Calculated results with some random noise added

C_O-F_O in β-Ga2O3 was studied in approximate HSE06 (remark: the host may rearrange around C_O–F_O(+3); the host may rearrange around C_O(+2)), where its binding energy (positive if they attract) (C_O(+2) + F_O(+1) → C_O–F_O(+3)) equals 0.15 eV. Within approximate HSE06, N on O's site next to a vacancy of Ga in InGaZnO4 (P2/m) (an ordered alloy) (remark: the host may rearrange around N_O–v_Ga(+2); the host may rearrange around N_O(+2); the host may rearrange around v_Ga(0); v_Ga can rearrange into a lower defect) is found to have a binding energy (positive if they attract) (N_O(+2) + v_Ga(0) → N_O–v_Ga(+2)) of 5.97 eV. Al_Si-V_N in sinoite (Si2N2O) was studied in approximate HSE06 (remark: Al_Si–v_N can rearrange into a lower defect; v_N(0) can rearrange into a lower defect; v_N can rearrange into a lower defect), where its binding energy (positive if they attract) (Al_Si(-1) + v_N(0) → Al_Si–v_N(-1)) equals 0.26 eV. Ta_Zr-V_Zr in monoclinic ZrO2 was studied in approximate HSE06 (remark: v_Zr can rearrange into a lower defect), where its binding energy (positive if they attract) (Ta_Zr(+1) + v_Zr(-4) → Ta_Zr–v_Zr(-3)) equals 0.91 eV. Within approximate HSE06, Sr on Hf's site next to Ta on Hf's site in HfZrO4 (Pc) (an ordered alloy) (remark: Sr_Hf–Ta_Hf(-6) can rearrange into a lower defect; some electrons of Sr_Hf–Ta_Hf(-6) may be the host's own; Sr_Hf–Ta_Hf(-6) may not be converged; some electrons of Ta_Hf(-4) may be the host's own) is found to have a binding energy (positive if they attract) (Sr_Hf(-2) + Ta_Hf(-4) → Sr_Hf–Ta_Hf(-6)) of -0.46 eV. As_Si-F_i in 4H-SiC (P6_3mc, No. 186) was studied in approximate HSE06, where its binding energy (positive if they attract) (between neutral defects) equals 3.65 eV. Within approximate HSE06, B_C-Si_C in cubic diamond (C) is found to have a binding energy (positive if they attract) (B_C(-1) + Si_C(0) → B_C–Si_C(-1)) of -1.06 eV. Within approximate HSE06, Mg_In-N_P in ZB InP is found to have a binding energy (positive if they attract) (between neutral defects) of 0.64 eV.